Estimated by a model fitted to DFT

A pair made of substitutional bromine on the nitrogen site and a missing aluminum atom (Br_N–v_Al) in aluminium nitride (AlN) was studied in ML-DFT-HSE06 (remark: shallow levels aren't counted), where its (3−/2−) defect level below the bottom of the conduction band equals 0.03 eV.

A pair made of substitutional arsenic on the oxygen site and substitutional phosphorus on the oxygen site (As_O–P_O) in alpha-quartz silicon(IV) oxide [P3₂21, no. 154] was studied in ML-predicted DFT-HSE06 (remark: shallow levels aren't counted), where its (2+/3+) defect level below the bottom of the conduction band equals 7.55 eV.

Within surrogate DFT-HSE06, a pair made of substitutional hafnium on the zirconium site and substitutional phosphorus on the zirconium site (Hf_Zr–P_Zr) in baddeleyite (zirconium(IV) oxide) (remark: shallow levels aren't counted) is found to have a (1+/2+) defect level below the bottom of the conduction band of 4.82 eV.

Within ML-estimated DFT-HSE06, Ti on Sn's site next to interstitial N in alpha-SnO [P4/nmm] (remark: shallow levels aren't counted) is found to have a (1−/1+) defect level below the bottom of the conduction band of 0.26 eV.